Rough figures, taken from calculations and perturbed at random

approximate HSE06 gives a H interstitial defect adjacent to a C interstitial defect (H_i–C_i) in silicon-I a binding energy (positive if they attract) (Fermi level at the valence band's top) of 2.33 eV. approximate HSE06 predicts that Ni hopping between interstitial positions in boron arsenide (space group F-43m, cubic) (zinc-blende, neutral) has a migration barrier (in all three dimensions) of 1.3 eV. approximate HSE06 gives a vacancy of Ge next to interstitial F in diamond-cubic Ge (space group Fd-3m) a transition level above valence band (-2/-3) of 0.9 eV. approximate HSE06 gives a substitutional In impurity at the Ga site adjacent to a substitutional C impurity at the O site (InGa–CO) in beta-gallium oxide (space group C2/m, monoclinic) a binding energy (positive if they attract) (between neutral defects) of -0.07 eV. approximate r²SCAN predicts that S migration by the vacancy mechanism in GeO2 (space group P3121) (α-quartz, on O's site, paired with a vacancy of O, charge 0) (remark: The program warned of excitonic_instability at the lowest form or on the highest hop, so an electronic state may not be the lowest; At the highest saddle the closed shell isn't the lowest electronic state) has a migration barrier (along [0 0 1]) of 3.11 eV. approximate HSE06 predicts that S on O's site next to Sn on Si's site in α-quartz SiO2 (space group P3221) has a binding energy (positive if they attract) (between neutral defects) of 0.96 eV. approximate HSE06 predicts that Be on Ga's site next to a vacancy of Ga in CuAu-I ordered InGaAs2 (space group P-4m2) (an ordered alloy) (remark: Be_Ga–v_Ga(0) can rearrange into a lower defect; the host may rearrange around Be_Ga–v_Ga(0); Be_Ga–v_Ga can rearrange into a lower defect; v_Ga can rearrange into a lower defect) has a binding energy (positive if they attract) (Be_Ga(-1) + v_Ga(-1) + 2 h⁺ → Be_Ga–v_Ga(0)) of 0.12 eV. approximate HSE06 predicts that Ca on Al's site next to Y on Al's site in α-Al2O3 (space group R-3c) has a transition level above valence band (+2/+1) of 0.87 eV. approximate HSE06 gives a substitutional P impurity at the N site adjacent to a substitutional In impurity at the Ga site (PN–InGa) in wurtzite gallium nitride (space group P6_3mc, hexagonal) a binding energy (positive if they attract) (In_Ga(0) + P_N(+1) + h⁺ → In_Ga–P_N(+2)) of 0.08 eV. approximate r²SCAN gives Ag hopping between interstitial positions in hafnium oxide (space group Pca2_1, orthorhombic) (polar orthorhombic, neutral, unpaired electrons: 1) a migration barrier (along [0 0 1]) of 1.1 eV. approximate HSE06 predicts that Ni migration by the interstitial mechanism in LiTaO3 (space group R3c) (rhombohedral, charge 0) has a migration barrier (within the (0 0 1) plane) of 0.78 eV. approximate HSE06 gives a substitutional N impurity at the O site adjacent to a substitutional Cl impurity at the O site (NO–ClO) in baddeleyite (zirconia) (remark: Cl_O–N_O(+6) may not be converged; Cl_O–N_O(+5) may not be converged) a transition level above valence band (+6/+5) of 0.68 eV. approximate HSE06 predicts that a substitutional F impurity at the C site adjacent to antisite C on the Si sublattice (FC–CSi) in 4H-silicon carbide has a transition level above valence band (+2/+1) of 1.82 eV. approximate HSE06 gives a Ga vacancy defect adjacent to a substitutional B impurity at the Ga site (VGa–BGa) in zinc-blende gallium arsenide (remark: B_Ga–v_Ga can rearrange into a lower defect; v_Ga can rearrange into a lower defect) a binding energy (positive if they attract) (B_Ga(0) + v_Ga(-2) → B_Ga–v_Ga(-2)) of -0.38 eV. approximate HSE06 gives a substitutional O impurity at the N site adjacent to a substitutional Hf impurity at the Al site (ON–HfAl) in wurtzite aluminum nitride a transition level above valence band (0/-1) of 4.48 eV. approximate HSE06 gives a substitutional P impurity at the Si site adjacent to a substitutional C impurity at the N site (PSi–CN) in β-silicon nitride (space group P6_3/m, hexagonal) a transition level below conduction band (+1/0) of 4.75 eV. approximate HSE06 gives Sc on Hf's site next to a vacancy of O in HfZrO4 (space group Pc) (an ordered alloy) a binding energy (positive if they attract) (Sc_Hf(-1) + v_O(-1) → Sc_Hf–v_O(-2)) of -0.47 eV. approximate HSE06 gives a substitutional Sr impurity at the La site adjacent to a substitutional Mg impurity at the Al site (SrLa–MgAl) in rhombohedral perovskite lanthanum aluminate a binding energy (positive if they attract) (Mg_Al(-1) + Sr_La(-1) → Mg_Al–Sr_La(-2)) of -0.4 eV. approximate HSE06 gives vacancy-assisted diffusion of substitutional Cl on Te sites in cadmium telluride (space group F-43m, cubic) (zinc-blende, +3 charge state) (remark: The guest and the vacancy have formal charges of one sign, so they may repel, and be kept together only by the definition; The lowest form's or the saddle's largest moves, in the smaller cell and then in HSE06, add up to over 0.8 Å, so HSE06's value is less sure) a migration barrier (in all three dimensions) of 0.99 eV. approximate HSE06 gives a substitutional Y impurity at the La site adjacent to a substitutional Al impurity at the La site (YLa–AlLa) in A-lanthanum oxide (remark: the host may rearrange around Al_La–Y_La(+1)) a transition level above valence band (+1/0) of 0.5 eV. approximate HSE06 gives a substitutional Mo impurity at the In site adjacent to a substitutional C impurity at the O site (MoIn–CO) in bixbyite indium oxide (space group Ia-3, cubic) (remark: a level of C_O–Mo_In may be missing) a binding energy (positive if they attract) (C_O(+2) + Mo_In(+1) → C_O–Mo_In(+3)) of 0.33 eV. approximate HSE06 gives a H interstitial defect adjacent to a Zn vacancy defect (H_i–v_Zn) in zinc-blende ZnSe (space group F-43m, cubic) a binding energy (positive if they attract) (v_Zn(-2) + H_i(+1) → v_Zn–H_i(-1)) of 2.23 eV. approximate HSE06 predicts that Ca on Y's site next to F on O's site in cubic Y2O3 (space group Ia-3) has a transition level below conduction band (+1/0) of 5.35 eV. approximate r²SCAN gives N migration by the vacancy mechanism in Sc2O3 (space group Ia-3) (bixbyite, on O's site, paired with a vacancy of O, charge +1) a migration barrier (in all three dimensions) of 1.39 eV. approximate HSE06 predicts that a S vacancy defect adjacent to a substitutional Na impurity at the Zn site (VS–NaZn) in sphalerite (zinc sulfide) has a transition level above valence band (+1/-1) of 2.68 eV. approximate HSE06 predicts that Si hopping between interstitial positions in yttrium oxyfluoride (space group R-3m, rhombohedral) (rhombohedral, neutral) (remark: In r2SCAN a form with the displaced host atom further from the guest, or the host further rearranged, lies up to 0.4 eV below the lowest compact form; In r2SCAN the search met a form with two or more host atoms on other elements' sites, 1.7 eV under the path's top) has a migration barrier (within the (0 0 1) plane) of 1.04 eV. approximate HSE06 gives a Mg vacancy defect adjacent to a substitutional N impurity at the O site (VMg–NO) in rock-salt magnesium oxide (remark: N_O–v_Mg(+5) may not be converged; N_O–v_Mg(+3) can rearrange into a lower defect; N_O–v_Mg can rearrange into a lower defect) a transition level above valence band (+5/+3) of 0.46 eV. approximate HSE06 gives an oxygen–hafnium divacancy (VO–VHf) in zircon-type hafnium silicate a transition level above valence band (0/-2) of 1.66 eV. approximate HSE06 predicts that Al on C's site next to P on C's site in C (space group Fd-3m) has a transition level below conduction band (+1/0) of 5.09 eV. approximate HSE06 predicts that a Zn vacancy defect adjacent to a substitutional Sn impurity at the Ga site (VZn–SnGa) in IGZO (space group P2/m, monoclinic) (atomically ordered alloy) (remark: the host may rearrange around v_Zn(0)) has a binding energy (positive if they attract) (between neutral defects) of 3.19 eV. approximate HSE06 predicts that Cd on In's site next to a vacancy of In in zinc-blende InP (space group F-43m) (remark: Cd_In–v_In can rearrange into a lower defect; at or just beyond a band edge in HSE06) has a transition level above valence band (-3/-4) of 2.01 eV. approximate HSE06 gives P on Te's site next to a vacancy of Zn in ZnTe (space group F-43m) (remark: P_Te–v_Zn can rearrange into a lower defect) a binding energy (positive if they attract) (P_Te(-1) + v_Zn(-2) → P_Te–v_Zn(-3)) of -1.31 eV.